At the ML-r2SCAN and r2SCAN+rVV10 level, Cd₄OSe₃ [Pmn2₁] shows a R (below E_g) of 0.19.

At the ML-r2SCAN+U+rVV10 and HSE06 level, Al₂CoF₁₂Mo [C2/c] shows a R (below E_g) of 0.035.